Machine-learning estimates, not calculations

Q: What does ML-HSE06 give for Ru on Si's site next to Si on C's site in 4H-SiC?
A: The binding energy (attraction positive) for Ru_Si(+1) + Si_C(0) → Ru_Si–Si_C(+1) is 1.17 eV.

Q: What does estimated HSE06 give for the C_N-Hf_Ga complex in wurtzite GaN in P63mc?
A: The equilibrium binding energy at the valence band's top is -0.29 eV.